According to ML-r2SCAN+U, Ba2O6YZr (R-3m) has a formation energy of -3.28 eV/atom.